# Properties predicted by machine learning for materials that may not exist (not calculations)

TiV4Si2S12N2O6 in P-1 (for T = 300 K) was studied in ML-r²SCAN, where its median MFP of heat-carrying phonons equals 22.5 nm.